Surrogate-model predictions for possibly hypothetical materials (not calculations):

compound & space group & case & method & result \\
\hline
cubic K3PS3 & P2_13 & - & ML-r2SCAN+rVV10 and r2SCAN & magnitude of the piezoelectric charge constant under hydrostatic pressure 0.06 pC/N \\
tetragonal Mg4AuZn3Sr2 & P-4m2 & - & ML-r2SCAN+rVV10 & imaginary part of the dielectric constant at a wavelength of 633 nm 8.2 \\
Pb4In2O9 & I41/amd & - & ML-r²SCAN & speed of sound (transverse waves) 2.05 km s⁻¹ \\
La2In2GeS8 & Cmc21 & - & ML-r²SCAN & maximum longitudinal piezoelectric stress coefficient 0.74 C m⁻² \\
trigonal Al3Ag2PtY3 & P31m & - & ML-r²SCAN & spectral position of the reflectivity minimum 444 nm \\
fcc Ag(111) on top of orthorhombic Ag3AsS4(100) & - & - & ML-r2SCAN+rVV10 & interface dipole (ID) -0.57 eV \\
hexagonal Rh2SrGe4 & P6_3/mmc & - & ML-r²SCAN & elastic modulus 113 GPa \\
Ag6ZnGa2 & C2/m & - & ML-r²SCAN & ρ·λ 11.0 ×10⁻¹⁶ Ω m² \\
cubic Zn6Ir7Mn4 & Im-3m & - & ML-r²SCAN & energy of formation including the spin-orbit interaction -0.27 eV atom⁻¹ \\
Ti4Ni3Ru & P4/mmm & - & ML-r²SCAN & elastic modulus 145 GPa \\
Sr2ZrSnGe2O10 & P-1 & (110) surface, from the bulk band edges & ML-r²SCAN & conduction band minimum below the vacuum level 3.22 eV \\
rhombohedral NiFeSb2 & R-3m & - & ML-r²SCAN & maximum local magnetic moment 2.66 Bohr magnetons \\